Approximate values: calculated results with some random noise added.

For Al-vacancy-assisted migration of Al-site Zn in fcc aluminum, approximate r2SCAN gives the activation energy of diffusion as about 1.39 eV.
We report the approximate r2SCAN+rVV10 with HSE06 band edges hole barrier from the lower sheet into the upper for HfNCl on BiITe (remark: this method failed a lab check: barrier for holes) as about 1.65 eV.
For the Y-F pair (Y_Zr–F_O) in HZO (No. 7, ordered alloy structure), approximate HSE06 gives the binding energy (positive if they attract) (F_O(+1) + Y_Zr(0) → F_O–Y_Zr(+1)) as 0.27 eV.
For the binding energy (positive if they attract) (Zr_Sc(0) + v_O(0) → Zr_Sc–v_O(0)) for the vacancy-Zr pair (V_O–Zr_Sc) in cubic scandia, the approximate PBE0 value is about 0.5 eV.
The entry for H migration by the interstitial mechanism in SiO2 (P3221, α-quartz, charge -1) records the approximate HSE06 migration barrier (along [0 0 1]) as about 0.00 eV.
As for the Cd(0001)/Co-terminated CoSi(111) (FeSi type) interface, the work of separation with approximate r2SCAN+rVV10 comes out at 2.2 J/m².
Estimated binding energy (positive if they attract) (Ge_Zr(+1) + Y_Zr(-1) → Ge_Zr–Y_Zr(0)) for the Y-Ge pair (Y_Zr–Ge_Zr) in monoclinic zirconium dioxide (approximate PBE0): about 0.76 eV.
For a system consisting of interstitial Cu at the GaP/Si(001) interface (at a coverage of 1.69 × 10¹⁴ atoms cm⁻²), the approximate HSE06 partition energy (inside GaP less inside Si) is 0.8 eV.
We consider Asᵢ migration in orthorhombic yttrium fluoride (q=-1), for which the approximate HSE06 migration barrier (in all three dimensions) is about 0.74 eV.
The approximate r2SCAN (VASP, relaxed, spin orbit: False) value of the segregation energy from the bulk for Sb substituting for Si in atomic layer 1 of the interface between amorphous Ti₀.₅₀Si₀.₅₀ and Si (site 4, coordinated by 2 Ti and 2 Si, sample 8) is -1.5 eV.
In this work, the segregation energy (from the interior of Al0.25Ga0.75N) for Se in place of N at the interface of Al0.25Ga0.75N on GaN(0001) (2.85×10¹⁴ per cm²) at the approximate r2SCAN level is about -0.28 eV.
With the approximate r2SCAN functional, the segregation energy (from the interior of Si0.5Ge0.5) for arsenic substituted for germanium or silicon at the interface of Si₀.₅Ge₀.₅ grown on Si(111) (at a coverage of 1.95 × 10¹⁴ atoms cm⁻²) (remark: the alloy is an ordered stand-in) works out to -0.09 eV.
The approximate PBE0 prediction for the binding energy (positive if they attract) (Sr_Hf(-2) + W_Hf(0) → Sr_Hf–W_Hf(-2)) of the W-Sr pair (W_Hf–Sr_Hf) in m-hafnia is about 0.5 eV.
For a system consisting of Ge0.9375Sn0.0625/Hg0.375Zn0.625S on Ge(110), the approximate HSE06 with spin–orbit coupling hole barrier from the first layer into the second is about 1.51 eV.
